Machine-learning estimates, not calculations

According to estimated r2SCAN+rVV10, P63/mmc Ru(10-10) on R-3m TlSbTe2(0001) (remark: this method failed a lab check: work of separation) has a work of separation of 1.33 J/m².

At the estimated r2SCAN+rVV10 level, P4/nmm TaMoN(001) on P4/nmm BaHBr(001) (remark: this method failed a lab check: work of separation) shows a work of separation of 0.71 J/m².

At the estimated r2SCAN+rVV10 level, P-3m1 TiTe2(0001) on Pmmn TaNi3(001) shows a work of separation of 1.63 J/m².

According to estimated r2SCAN+rVV10, P21/m MoTe2(001) on I41/amd ThSiO4(110) (remark: this method failed a lab check: work of separation) has a work of separation of 0.31 J/m².